Properties predicted by machine learning (not calculations)

With ML-PBEsol, we obtain for Ta4Zn2N (P3m1) a bulk resistivity at room temperature of 53 μΩ-cm.